These calculated values have been blurred a little, so none is exact

We ran approximate HSE on a complex of a vacant sulfur site and sulfur-site phosphorus in molybdenite (MoS2) [P63/mmc] (remark: P_S–v_S(-2) has its parts in two layers; P_S–v_S(-3) has its parts in two layers) and found that its transition level above valence band (-2/-3) is 0.96 eV.